Neural-network predictions for real and hypothetical materials (not calculations).

Calculations on K₄Ba₂LaNi₂F₁₉ (C2/c) with ML-PBEsol+U (remark: without LO-TO splitting) yield a top zone-centre optical mode of 621 cm⁻¹.
With ML-r2SCAN, we obtain for Ca₅Si₂P₆ (Pbam) (remark: without LO-TO splitting) a top zone-centre optical mode of 468 cm⁻¹.
With ML-r2SCAN, we obtain for Ba2HfO4 (P42/ncm) (remark: without LO-TO splitting) a top zone-centre optical mode of 713 cm⁻¹.
With ML-r²SCANh, we obtain for SAsSb (Pna2₁) (remark: without LO-TO splitting) a top zone-centre optical mode of 347 cm⁻¹.
With ML-r2SCAN, we obtain for BaTaTl₃B₂O₁₂ (Amm2) (remark: without LO-TO splitting) a top zone-centre optical mode of 1211 cm⁻¹.
With ML-r2SCAN, we obtain for NaTl(BF₄)₂ (P-3) (remark: without LO-TO splitting) a top zone-centre optical mode of 1059 cm⁻¹.
With ML-r2SCAN, we obtain for Hf₂N₂S (P-3m1) (remark: without LO-TO splitting) a top zone-centre optical mode of 616 cm⁻¹.
With ML-PBE0, we obtain for SeCl₂ (selenium(II) chloride) (Pa-3) (remark: without LO-TO splitting) a top zone-centre optical mode of 314 cm⁻¹.